Estimates, from a fitted model

Sample: MnPCl3O4. Known ML-estimated formation enthalpy: -1.41 eV/atom. The ML-estimated linear thermal expansion coefficient of Na0.98Fe0.71Co0.29O2 (room temperature) is 6.1 10⁻⁶/K.